These calculated values have been blurred a little, so none is exact.

Note that the approximate r²SCAN three-dimensional migration energy for As_i migration in Al2O3 (R-3c, corundum, q=-1) is about 1.49 eV.
[approximate r²SCAN] The three-dimensional migration energy for Mo_i migration in SiC (F-43m, 3C, q=+1, unpaired electrons: 1) is 2.14 eV.
The approximate HSE functional places the Em in the (0 0 1) plane for migration of the N_O–v_O pair in La2O3 (P-3m1, hexagonal, q=-1) (remark: At the highest saddle the closed shell isn't the lowest electronic state) at 2.3 eV.
For the Em in the (0 0 1) plane for Sb migration by the interstitial mechanism in SiC (P63mc, 4H, charge +3), the approximate r²SCAN value is 3.76 eV.
If you need the Em in the (0 0 1) plane for P_i migration in WSe2 (P6_3/mmc, bulk 2H, q=0, unpaired electrons: 1), approximate HSE gives about 2.00 eV.
With the approximate r²SCAN functional, the three-dimensional migration energy for Cr_i migration in In2O3 (Ia-3, bixbyite, q=+3, unpaired electrons: 3) (remark: r2SCAN's barrier changed by -0.30 eV from the smaller supercell to the larger, so it may not be converged in the cell's size) works out to about 1.94 eV.
The approximate HSE number for the ΔEm ([0 0 1] direction) of Ag migration by the interstitial mechanism in GeO2 (P42/mnm, rutile, charge +2, unpaired electrons: 1) is 0.0 eV.
In the case of Cu_i migration in Al2O3 (R-3c, corundum, q=+2, unpaired electrons: 1), the three-dimensional migration energy from approximate HSE is about 1.72 eV.
System: Co_i migration in LaAlO3 (R-3c, rhombohedral, q=0, unpaired electrons: 1); functional: approximate r²SCAN; three-dimensional migration energy: 2.14 eV.
In approximate HSE, the ΔEm ([0 0 1] direction) associated with Si migration by the interstitial mechanism in GeO2 (P42/mnm, rutile, charge +2) (remark: At the lowest form or the saddle a carrier is only weakly bound, and spreads over much of the supercell) is 1.5 eV.
In the approximate r²SCAN description of Ru_i migration in BAs (F-43m, zinc-blende, q=0, unpaired electrons: 2), the three-dimensional migration energy is about 2.1 eV.
The approximate r²SCAN three-dimensional migration energy for Na_i migration in Ge (q=+1) is about 0.74 eV.
Density functional theory with approximate HSE puts the ΔEm ([0 0 1] direction) for S_i migration in HfO2 (Pca2_1, polar orthorhombic, q=-2) at about 1.27 eV.
Approximate r²SCAN | F migration by the interstitial mechanism in Ge (Fd-3m, diamond-cubic, charge -1) | three-dimensional migration energy | 0.5 eV
